CuZn2SO6 [C2/c, no. 15]
functional: ML-r²SCAN+U
estimated E_gap: 2.01 eV